Machine-learning estimates for real and hypothetical materials (not calculations):

Formula  Method  Remark  Result
InSb0.125As0.875/In0.3125Ga0.6875As0.5Sb0.5, (001) orientation, at the in-plane lattice constant of AlSb  ML-HSE06+SOC  this method failed a lab check  VBO (InAs0.875Sb0.125 − In0.3125Ga0.6875As0.5Sb0.5) -0.29 eV
Si0.3125Ge0.59375Sn0.09375/ZnSe, (001) orientation, at the in-plane lattice constant of Si0.5Ge0.5  ML-HSE06+SOC  this method failed a lab check  VBO (Si0.3125Ge0.59375Sn0.09375 − ZnSe) 1.45 eV
Ge0.875Si0.125/In0.0625Al0.3125Ga0.625P, (001) orientation, at the in-plane lattice constant of Ge  ML-HSE06+SOC  this method failed a lab check  VBO (Si0.125Ge0.875 − In0.0625Al0.3125Ga0.625P) 0.93 eV
In0.4375Ga0.5625As0.4375Sb0.5625/InSb0.25As0.75, (001) orientation, at the in-plane lattice constant of InAs  ML-HSE06+SOC  this method failed a lab check  VBO (In0.4375Ga0.5625As0.4375Sb0.5625 − InAs0.75Sb0.25) 0.11 eV
Ga0.125In0.875As/GaAs, (001) orientation, at the in-plane lattice constant of In0.5Ga0.5As  ML-HSE06+SOC  this method failed a lab check  VBO (In0.875Ga0.125As − GaAs) -0.02 eV
Ge/In0.1875Al0.3125Ga0.5As, (110) orientation, at the in-plane lattice constant of Ge  ML-HSE06+SOC  this method failed a lab check  VBO (Ge − In0.1875Al0.3125Ga0.5As) 0.67 eV
Ga0.25Al0.75As/In0.5Al0.5As0.375P0.625, (001) orientation, at the in-plane lattice constant of GaP0.75Sb0.25  ML-HSE06+SOC  this method failed a lab check  VBO (Al0.75Ga0.25As − In0.5Al0.5As0.375P0.625) 0.07 eV
Al0.4375In0.5625Sb/MgTe, (110) orientation, at the in-plane lattice constant of InSb  ML-HSE06+SOC  this method failed a lab check  VBO (In0.5625Al0.4375Sb − MgTe) 1.41 eV
GaAs/Al0.5625Ga0.4375As0.0625P0.9375, (001) orientation, at the in-plane lattice constant of GaAs  ML-HSE06+SOC  this method failed a lab check  VBO (GaAs − Al0.5625Ga0.4375As0.0625P0.9375) 0.61 eV
In0.375Ga0.625As0.125Sb0.875/AlSb, (001) orientation, at the in-plane lattice constant of InSb  ML-HSE06+SOC  this method failed a lab check  VBO (In0.375Ga0.625As0.125Sb0.875 − AlSb) 0.37 eV
Al0.125In0.875As/GaSb0.1875As0.8125, (001) orientation, at the in-plane lattice constant of Si0.90625Ge0.09375  ML-HSE06+SOC  this method failed a lab check  VBO (In0.875Al0.125As − GaAs0.8125Sb0.1875) -0.06 eV
Ge0.65625Si0.34375/Ge0.78125Si0.21875, (110) orientation, at the in-plane lattice constant of In0.1875Ga0.8125P  ML-HSE06+SOC  this method failed a lab check  VBO (Si0.34375Ge0.65625 − Si0.21875Ge0.78125) -0.13 eV
Ga0.4375Al0.5625As/Ga0.3125Al0.6875As, (001) orientation, at the in-plane lattice constant of InAs  ML-HSE06+SOC  this method failed a lab check  VBO (Al0.5625Ga0.4375As − Al0.6875Ga0.3125As) 0.07 eV
Al0.875Ga0.125P0.8125Sb0.1875/GaAs, (110) orientation, at the in-plane lattice constant of GaAs  ML-HSE06+SOC  this method failed a lab check  VBO (Al0.875Ga0.125P0.8125Sb0.1875 − GaAs) -0.42 eV
AlSb0.75As0.25/Ga0.0625Al0.9375P, (001) orientation, at the in-plane lattice constant of Al0.5Ga0.5As  ML-HSE06+SOC  this method failed a lab check  VBO (AlAs0.25Sb0.75 − Al0.9375Ga0.0625P) 1.35 eV
Ga0.875Al0.125As/AlP0.25As0.75, (001) orientation, at the in-plane lattice constant of GaAs  ML-HSE06+SOC  this method failed a lab check  VBO (Al0.125Ga0.875As − AlAs0.75P0.25) 0.61 eV
CdSe/In0.75Al0.25As0.9375P0.0625, (001) orientation, at the in-plane lattice constant of ZnS0.25Te0.75  ML-HSE06+SOC  this method failed a lab check  VBO (CdSe − In0.75Al0.25As0.9375P0.0625) -0.64 eV
AlSb/In0.5Al0.5As0.5625Sb0.4375, (001) orientation, at the in-plane lattice constant of GaSb  ML-HSE06+SOC  this method failed a lab check  VBO (AlSb − In0.5Al0.5As0.5625Sb0.4375) 0.11 eV
Mg0.6875Hg0.3125Se/In0.25Al0.75P0.5Sb0.5, (110) orientation, at the in-plane lattice constant of InP  ML-HSE06+SOC  this method failed a lab check  VBO (Hg0.3125Mg0.6875Se − In0.25Al0.75P0.5Sb0.5) -1.13 eV
In0.6875Ga0.3125As0.25P0.75/InP0.8125Sb0.1875 on ZnTe(001)  ML-HSE06+SOC  this method failed a lab check  VBO (In0.6875Ga0.3125As0.25P0.75 − InP0.8125Sb0.1875) -0.06 eV
Al0.375Ga0.625As0.5625Sb0.4375/AlAs, (001) orientation, at the in-plane lattice constant of In0.625Al0.375As  ML-HSE06+SOC  this method failed a lab check  VBO (Al0.375Ga0.625As0.5625Sb0.4375 − AlAs) 0.60 eV
In0.1875Al0.8125Sb/InAs0.9375Sb0.0625 on InAs(001)  ML-HSE06+SOC  this method failed a lab check  VBO (In0.1875Al0.8125Sb − InAs0.9375Sb0.0625) 0.30 eV
Al0.375In0.625As/In0.5Al0.4375Ga0.0625As, (001) orientation, at the in-plane lattice constant of GaAs  ML-HSE06+SOC  this method failed a lab check  VBO (In0.625Al0.375As − In0.5Al0.4375Ga0.0625As) 0.10 eV
CdTe0.25Se0.75/Hg0.3125Mg0.6875Se0.1875Te0.8125, (110) orientation, at the in-plane lattice constant of MgSe0.1875Te0.8125  ML-HSE06+SOC  this method failed a lab check  VBO (CdSe0.75Te0.25 − Hg0.3125Mg0.6875Se0.1875Te0.8125) -0.05 eV
In0.8125Al0.0625Ga0.125As/In0.75Al0.25As0.9375P0.0625, (110) orientation, at the in-plane lattice constant of GaP0.8125Sb0.1875  ML-HSE06+SOC  this method failed a lab check  VBO (In0.8125Al0.0625Ga0.125As − In0.75Al0.25As0.9375P0.0625) 0.16 eV
Zn0.4375Mg0.5625S0.6875Te0.3125/CdS on GaP(110)  ML-HSE06+SOC  this method failed a lab check  VBO (Zn0.4375Mg0.5625S0.6875Te0.3125 − CdS) 0.73 eV
In0.625Ga0.375As0.0625P0.9375/GaAs, (001) orientation, at the in-plane lattice constant of InP  ML-HSE06+SOC  this method failed a lab check  VBO (In0.625Ga0.375As0.0625P0.9375 − GaAs) -0.43 eV
In0.5625Al0.3125Ga0.125As/MgTe0.4375S0.5625, (001) orientation, at the in-plane lattice constant of InAs  ML-HSE06+SOC  this method failed a lab check  VBO (In0.5625Al0.3125Ga0.125As − MgS0.5625Te0.4375) 0.94 eV
In0.1875Ga0.8125As0.25Sb0.75/GaSb0.9375As0.0625, (001) orientation, at the in-plane lattice constant of ZnS0.25Te0.75  ML-HSE06+SOC  this method failed a lab check  VBO (In0.1875Ga0.8125As0.25Sb0.75 − GaAs0.0625Sb0.9375) -0.09 eV
Al0.1875In0.8125As/Ga0.625In0.375P, (001) orientation, at the in-plane lattice constant of In0.25Al0.75As  ML-HSE06+SOC  this method failed a lab check  VBO (In0.8125Al0.1875As − In0.375Ga0.625P) 0.39 eV
Ga0.3125Al0.6875Sb/Al0.9375Ga0.0625As0.3125Sb0.6875, (001) orientation, at the in-plane lattice constant of In0.75Al0.25As  ML-HSE06+SOC  this method failed a lab check  VBO (Al0.6875Ga0.3125Sb − Al0.9375Ga0.0625As0.3125Sb0.6875) 0.38 eV
In0.0625Al0.875Ga0.0625As/Cd0.0625Zn0.9375Se, (110) orientation, at the in-plane lattice constant of GaAs  ML-HSE06+SOC  this method failed a lab check  VBO (In0.0625Al0.875Ga0.0625As − Zn0.9375Cd0.0625Se) 0.59 eV